Values estimated by a neural network for possibly hypothetical materials.

With ML-r²SCAN+U, we obtain for VKOF3 (space group C2/m, #12) (remark: without LO-TO splitting) a maximum zone-center phonon frequency (no LO-TO splitting) of 964 1/cm.